These calculated values have been blurred a little, so none is exact

According to approximate r2SCAN, the Zn interstitial carrying total charge +2 in Si in Fd-3m (diamond-cubic) has a migration barrier (in all three dimensions) of 0.27 eV.
At the approximate HSE06 level, Ru(i) in charge state +2 in BN (hexagonal) shows a migration energy (within the (0 0 1) plane) of 2.12 eV.
According to approximate HSE06, Ni migration by the interstitial mechanism in HfO2 in P21/c (monoclinic, charge +2) (remark: At the highest saddle the closed shell isn't the lowest electronic state; If the spin changes on the way, to 2 unpaired electrons, the barrier in r2SCAN could be as low as 3.27 eV; If the spin changes on the way, to 2 unpaired electrons, the barrier in HSE06 could be as low as 3.10 eV) has a migration barrier (within the (1 0 0) plane) of 4.2 eV.
At the approximate HSE06 level, the -1 state of H interstitial in WS2 in P63/mmc (bulk 2H) (remark: r2SCAN's barrier changed by -0.10 eV from the smaller supercell to the larger, so it may not be converged in the cell's size) shows an activation energy for migration (within the (0 0 1) plane) of 0.73 eV.
According to approximate HSE06, diffusing Zn interstitials, q = 0 in GaSb in F-43m (zinc-blende) (remark: At the lowest form or the saddle a carrier is only weakly bound, and spreads over much of the supercell) has a diffusion barrier (in all three dimensions) of 1.71 eV.
According to approximate r2SCAN, the B interstitial in hcp Ru has a kinetic barrier to long-range diffusion (along [0 0 1]) of 1.62 eV.
According to approximate HSE06, Al atom at an interstitial site [+3] in ZnS in F-43m (zinc-blende) (remark: In r2SCAN a form with the displaced host atom further from the guest, or the host further rearranged, lies up to 0.3 eV below the lowest compact form) has an activation energy for migration (in all three dimensions) of 1.51 eV.
At the approximate r2SCAN level, the +1 state of K on interstitial sites in GeO2 in P42/mnm (rutile) shows a diffusion barrier (along [0 0 1]) of 0.45 eV.
At the approximate r2SCAN level, the Co interstitial in charge state +2 in InGaZnO4 (ordered crystalline, unpaired electrons: 3) shows an energy barrier for diffusion (excluding formation) (along [0 1 0]) of 0.12 eV.
At the approximate r2SCAN level, H_int(-1) in Y2O3 (bixbyite) (remark: The lowest form's or the saddle's largest moves, in the smaller cell and then in HSE06, add up to over 0.8 Å, so HSE06's value is less sure) shows a hopping barrier for long-range diffusion (in all three dimensions) of 2.02 eV.
At the approximate r2SCAN level, Ge in interstitial configuration in the 0 charge state in GaP in F-43m (zinc-blende) shows a migration barrier (in all three dimensions) of 0.91 eV.
According to approximate r2SCAN, Au interstitial carrying total charge +1 in Al2O3 (θ-phase) has a migration barrier (along [0 1 0]) of 0.08 eV.
According to approximate r2SCAN, Zr_W bound to a nearest-neighbour W vacancy in W (bcc) has an activation energy for migration (in all three dimensions) of 2.58 eV.
According to approximate r2SCAN, the Bi_Si-V_Si pair with charge -1 in 3C-SiC (unpaired electrons: 2) (remark: The final single points moved r2SCAN's barrier by +0.19 eV, so it depends on the k-points, or on which electronic state a run finds; At the lowest form or the saddle a carrier is only weakly bound, and spreads over much of the supercell; In HSE06 the form with 0 unpaired electrons is 0.09 eV lower, and its own barrier is 4.93 eV) has a migration barrier (in all three dimensions) of 4.46 eV.
According to approximate r2SCAN, diffusing K interstitials, q = +1 in YF3 in Pnma (orthorhombic) has an activation energy for migration (along [0 1 0]) of 0.16 eV.
At the approximate r2SCAN level, substitutional Cl on the O sublattice diffusing with a O vacancy in the +1 charge state in SnO2 (rutile) (remark: The lowest form has the vacancy as far from the guest as the definition allows, so they may repel, and be kept together only by the definition) shows a migration enthalpy (along [0 0 1]) of 3.29 eV.
At the approximate HSE06 level, N substituting O and migrating via a O vacancy [+1] in In2O3 (bixbyite) shows a migration barrier (in all three dimensions) of 1.87 eV.